# Properties predicted by machine learning for known or invented materials (not calculations)

Within ML-r²SCAN, Sc2Fe2Al in C2/c, #15 is found to have a D(EF) of 0.65 per eV per atom.
Within ML-r²SCAN with HSE06 band edges, Ga-site Ho in Ag2Ga2SeS3 in C2, #5 (Δμ at the growth limit of lowest defect ΔHf) (remark: further charges may be stable) is found to have a charge-state -1 formation energy (EF at the VB maximum) of 3.95 eV.
Within ML-r²SCAN, Ca2Rh3IrSi4 in P-4m2, #115 is found to have a smallest eigenvalue of the unscreened plasma frequency tensor of 3.48 eV.
Within ML-r²SCAN, Ba7Y in Fm-3m, #225 is found to have a C44 of 10.7 GPa.
Within ML-r²SCAN, HfZr2N in R3m, #160 is found to have a smallest eigenvalue of the unscreened plasma frequency tensor of 2.65 eV.
Li2Gd2InGa3Hg6 in Amm2, #38 was studied in ML-r²SCAN, where its modulus of elasticity in tension equals 66 GPa.
CsPF6 in R-3 was studied in ML-r²SCAN, where its energy of cohesion equals 4.24 eV atom⁻¹.
Within ML-r²SCAN, Tl3PO4 in P6_3, #173 is found to have a highest zone-center longitudinal optical phonon frequency of 1047 cm^-1.
Pd(111) on a RhSi(110) substrate was studied in ML-r²SCAN+rVV10, where its separation between the metal and substrate slabs equals 1.54 Å.
Within ML-r²SCAN, ScVC in Pmmn, #59 is found to have a bandwidth of hyperbolic dispersion of 0.000 eV.
Cs3BiSc2Se6 in C2/m, #12 was studied in ML-r²SCAN shifted to the HSE06 gap with spin–orbit coupling, where its lowest photon energy with direct absorption coefficient α_dir ≥ 1 μm⁻¹ equals 2.51 eV.
ZnInO(PO4) in Pnma was studied in ML-r²SCAN, where its electron effective mass along c equals 0.38 m₀.
YRuSn3 in I4mm was studied in ML-r²SCAN, where its cohesive energy Ec including the spin-orbit interaction equals 4.20 eV atom⁻¹.
Mn2FeGe2 in P4/mbm, #127 was studied in ML-r²SCAN, where its resistivity scaling figure of merit ρλ for the best axis equals 16.2 ×10⁻¹⁶ Ω m².
Within ML-r²SCAN, SrInAsO in Pmc2_1, #26 is found to have a ∂Eg/∂p of 48 meV/GPa.
Within ML-DD-r²SCANH with spin-orbit coupling, OsIrSiP7 in Pc, #7 is found to have an energy by which the lowest direct gap exceeds the band gap with the DD-r2SCANH functional of 0.140 eV.